P-31m PbSb2O6(10-11)/C2/m CuAl(001) by ML-r2SCAN+rVV10 (remark: this method failed a lab check) → work of separation 2.34 J/m²